Cs1 Ge1 O1 Rb1 S2(401) (C2/m), from the bulk band edges by ML-r2SCAN meta-GGA → ionisation energy 4.74 eV
Fm-3m CsF(110) on R3m GeTe(11-20), fit 2 by ML-r2SCAN+rVV10 (remark: this method failed a lab check) → work of separation (WoS) 0.26 J m⁻²